Machine-learning estimates, not calculations

{"formula": "cubic diamond (C)", "case": "complex of substitutional P on the C sublattice and a Cu atom at an interstitial site", "xc": "ML-estimated HSE06", "binding energy (positive if they attract) (between neutral defects) [eV]": 2.23}
{"formula": "wurtzite GaN", "sg": "P63mc", "case": "O interstitial beside Sb replacing a Ga atom", "xc": "ML-predicted HSE06", "binding energy (positive if they attract) (Sb_Ga(+2) + O_i(0) → Sb_Ga–O_i(+2)) [eV]": 0.06}
{"formula": "HfSiO4", "sg": "I41/amd", "case": "nearest-neighbour pair of the Sr_Hf substitutional defect and one Mg atom in place of a host Hf atom", "xc": "ML-HSE06", "remark": "shallow levels aren't counted", "-1/-2 level below the conduction band minimum [eV]": 6.08}
{"formula": "WSe2", "sg": "P63/mmc", "case": "migration of interstitial germanium, bulk 2H, charge +2", "xc": "ML-estimated r2SCAN", "long-range migration barrier [eV]": 1.4}
{"formula": "hexagonal GeO2", "case": "Ni_Ge-P_Ge complex", "xc": "ML-HSE06", "binding energy (Fermi level at the host's own trapped hole's level) [eV]": 0.01}
{"formula": "Si", "sg": "Fd-3m", "case": "Re migration by the interstitial mechanism, diamond-cubic, charge 0", "xc": "estimated HSE06", "diffusion barrier [eV]": 1.57}
{"formula": "AlN", "sg": "P63mc", "case": "Pd atom at an interstitial site in the +2 charge state, wurtzite", "xc": "surrogate HSE06", "migration energy [eV]": 1.56}
{"formula": "m-HfO2", "case": "La replacing Hf next to an interstitial vanadium atom", "xc": "surrogate HSE", "remark": "shallow levels aren't counted", "charge-state transition level (2+/1+) referenced to the VBM [eV]": 2.64}
{"formula": "YOF", "case": "P_i(+1), rhombohedral", "xc": "estimated r2SCAN", "hopping barrier for long-range diffusion [eV]": 1.16}
{"formula": "zinc-blende ZnTe", "case": "Si on Zn's site next to Sn on Zn's site", "xc": "ML-predicted HSE06", "binding energy (attraction positive) for Si_Zn(+2) + Sn_Zn(0) → Si_Zn–Sn_Zn(+2) [eV]": 0.29}
{"formula": "InGaZnO4", "sg": "P2/m", "case": "first-neighbour pair formed by a single Nb atom replacing Zn and Cd substituting for In, an ordered alloy", "xc": "estimated HSE06", "binding energy (positive if they attract) (Cd_In(-1) + Nb_Zn(+3) → Cd_In–Nb_Zn(+2)) [eV]": 1.01}
{"formula": "zinc-blende SiGe", "sg": "F-43m", "case": "boron on the germanium site paired with an iron interstitial, an ordered alloy", "xc": "ML-HSE06", "remark": "shallow levels aren't counted", "location of ε(0/-1) above the valence band edge [eV]": 0.92}
{"formula": "hexagonal boron nitride", "case": "H at an interstitial site neighboring vanadium at an interstitial site", "xc": "ML-estimated HSE06 hybrid DFT", "pair binding energy ((H_i-vanadium_i)⁺³ formed from H_i⁺¹ + vanadium_i⁺², > 0 is attractive) [eV]": -1.56}
{"formula": "Si3N4", "sg": "P63/m", "case": "vacancy-mediated Te diffusion, β-phase, on N's site, paired with a vacancy of N, charge +2", "xc": "surrogate r2SCAN", "kinetic barrier to long-range diffusion [eV]": 5.2}
{"formula": "fluorite CeO2", "case": "cerium on the oxygen site paired with tellurium on the oxygen site", "xc": "estimated HSE06", "binding energy of the +7 complex [eV]": 0.51}
{"formula": "fluorite CaF2", "case": "one Si atom in place of a host F atom adjacent to an interstitial C atom", "xc": "ML-predicted HSE06", "remark": "shallow levels aren't counted", "thermodynamic charge transition level (+3/+2) from the valence band [eV]": 3.67}